Estimates from a network trained on simulations (not first-principles results).

Formula & Symmetry & Theory & Longitudinal sound velocity [km/s] \\
\hline
Ge$_{21}$Hf$_{37}$MgN$_{9}$ & P6$_{3}$/mcm & ML-r2SCAN & 4.9 \\